Estimates, from a fitted model

ML-estimated bandgap [eV]
H1.98Cl0.02 | 13.58
Tl$_{4}$Sc$_{12}$Sn$_{3}$Se$_{23}$ | 1.09
K$_{2}$CuCl$_{4}$ (P4/mmm) | 1.90
Sr$_{0.18}$Pb$_{0.82}$Se | 0.67
CuBiSe0.99C0.01O | 0.82
CsTi$_{2}$F$_{7}$ | 5.28
B$_{5}$Ho$_{3}$In$_{2}$O$_{15}$ | 5.24
Zn$_{2}$ZrSO$_{7}$ | 5.07